According to ML-DFT (r2SCAN), CaMgO2 in No. 166 has a Tr(κ_L)/3 of the isotopically pure material at 300 K (BTE, r2SCAN functional) of 14.2 W/mK.
At the ML-DFT (r2SCAN) level, a dizirconium silicide/Ga2AsP(001) Schottky contact shows an interface energy per unit area of 0.09 J m⁻².
At the ML-DFT (r2SCAN) level, an Al3Ga3Li2Na4O12(010) slab in No. 2 (from the bulk band edges) shows an ionization potential (IP) of 5.76 eV.
According to ML-DFT (r2SCAN), crystalline Zr3HfC4/a-Al2O3, with 7 interfacial O atoms per nm² (remark: a learned potential made the glass) has a work of separation W_sep without relaxation of 1.66 J m⁻².
At the ML-r2SCAN+rVV10 with HSE06 band edges level, a ruthenium(0001) contact to 1L molybdenum disulfide (remark: this method failed a lab check) shows a Schottky barrier height for electrons of 0.74 eV.
At the ML-DFT (r2SCAN) level, O6SiZr2 in No. 62 shows a predicted band gap of 4.65 eV.
At the ML-DFT (r2SCAN) level, Ge3Sc in No. 221 shows an intraband plasma energy at the r2SCAN level of 8.63 eV.
According to ML-r2SCAN+rVV10 with HSE06 band edges, a Nb2CS2 contact to 1L gallium telluride (remark: this method failed a lab check) has a Schottky barrier height for electrons of 1.74 eV.
According to ML-DFT (r2SCAN), F4Ga2S6SnSr4 in No. 62 has an effective mass (holes) of 2.34 m_e.
At the ML-r2SCAN with hybrid band edges level, an a-TiO1.45N0.36/InGaAs2 gate stack (remark: a learned potential made the glass; this method failed a lab check) shows an electron tunneling barrier of 1.12 eV.
According to ML-r2SCAN with HSE06's shift, non-crystalline Y0.48Bi0.46Ti0.06O1.53 (remark: a learned potential made the glass; this method failed a lab check) has a predicted Tauc gap of 3.43 eV.
According to ML-DFT (r2SCAN), v_Ni⁰ in Dy11Ga9Ni4 in No. 65 (Ni-rich) has an energy of formation of 0.98 eV.
According to ML-r2SCAN+rVV10 with HSE06 band edges, a niobium diselenide contact to 1L zirconium trisulfide (remark: this method failed a lab check) has a Schottky barrier height for electrons of 1.06 eV.
At the ML-r2SCAN+rVV10 level, amorphous Ni31Mg30Al22La17 oxynitride with 8% N (remark: a learned potential made the glass) shows a Young's modulus of elasticity of 105 GPa.
At the ML-r2SCAN+rVV10 level, bilayer YTe2Se (remark: this method failed a lab check) shows a work of separation W_sep of 0.387 J m⁻².
At the ML-r2SCAN+rVV10 with HSE06 band edges level, monolayer WS2 on NbC(100) (remark: this method failed a lab check) shows a Schottky barrier height for electrons of 0.23 eV.
At the ML-r2SCAN+rVV10 level, AuBaS4Sn2 in No. 63 shows a predicted band gap of 0.00 eV.
At the ML-DFT (r2SCAN) level, PdSb3Si4Ti8 in No. 31 shows a free-carrier plasma frequency of 2.11 eV.
At the ML-DFT (r2SCAN) level, non-crystalline Y0.69Si0.31O1.66 (remark: a learned potential made the glass) shows a total dielectric constant (electronic + ionic) of 14.0.
According to ML-r2SCAN with HSE06 band edges, Zr_B in B2CuO19S4W in No. 2 (at the chemical potential limit most favorable to the defect) (remark: further charges may be stable) has a formation energy ΔE_f with the Fermi level at the center of the bandgap of 1.53 eV.
According to ML-hybrid DFT (HSE06), Ba2BiO6V in No. 36 has an E_f of -2.50 eV/atom.
At the ML-r2SCAN+rVV10 level, amorphous Zr59La36Hf5 oxide (remark: a learned potential made the glass) shows an energy of formation from the elements of -3.73 eV/atom.
According to ML-optB86b-vdW, Ta6Bi2MoS12 in P42/mcm has an E_f of -0.92 eV/atom.
According to ML-r2SCAN+rVV10 with HSE06 band edges, a zinc(0001) contact to 1L germanium selenide (remark: this method failed a lab check) has a Schottky barrier height for electrons of 0.81 eV.